Crystal & Space group & System & Method & Ionization potential [eV] \\
\hline
NiCaS2 & R-3m & (0001) surface & ML-r²SCAN & 5.7 \\